Estimates for ideal, clean interfaces

film of zirconium dihydride (112) on tungsten diphosphide (021) | ML-predicted r2SCAN+rVV10 | W$_{sep}$: 2.7 J m⁻²